Machine-learning estimates for real and hypothetical materials

With ML-DFT (r2SCAN), we obtain for Y3Ti5N8 (space group R-3m) a plasma frequency of 5.15 eV.

Calculations on red lead (100) [Pbam] grown on thallium(0001) [P6_3/mmc] with ML-r²SCAN+rVV10 (remark: this method failed a lab check) yield a work of separation of 0.84 J/m².

With ML-DFT (r2SCAN), we obtain for Cu2RbTaSe4 (space group Ama2) an estimated band gap of 1.93 eV.

With ML-r²SCAN with hybrid band edges, we obtain for the a-Be0.8La0.2O1.1/gallium nitride heterojunction (remark: a learned potential made the glass; this method failed a lab check) an electron barrier of 2.36 eV.

Calculations on the (0001) surface of Y2NBr (space group R-3m) with ML-BEEF-vdW, on RPBE's structures yield an adsorption energy of O by BEEF-vdW of -2.70 eV.

Calculations on the tungsten disilicide/F-terminated diamond(001) contact with ML-r²SCAN with HSE06 band edges (remark: this method failed a lab check) yield an electron barrier of 1.79 eV.

With ML-r²SCAN+rVV10, we obtain for palladium(100) [Fm-3m] grown on Cu2CdGeTe4(110) [I-42m] (remark: this method failed a lab check) a work of separation of 2.40 J/m².

With ML-r²SCAN+rVV10, we obtain for the monolayer titanium trisulfide/platinum ditelluride interface a unrelaxed work of separation of 0.34 J/m².

With ML-DFT (r2SCAN), we obtain for Ag1 Ga1 P4 Si2 (space group I-4) a bulk modulus of 94 GPa.

Calculations on Zr14Ti2Ga6Pt (space group Cmmm) with ML-DFT (r2SCAN) yield a formation energy of -0.48 eV/atom.

Calculations on As1 H1 Mg1 O5 Sr1 (space group Pnma) with ML-DFT (r2SCAN) yield an electron effective mass of 0.46 m_e.

With ML-DFT (r2SCAN), we obtain for C1 Hf1 O4 (space group P2/c) (remark: without LO-TO splitting) a highest zone-center phonon of 1425 cm-1.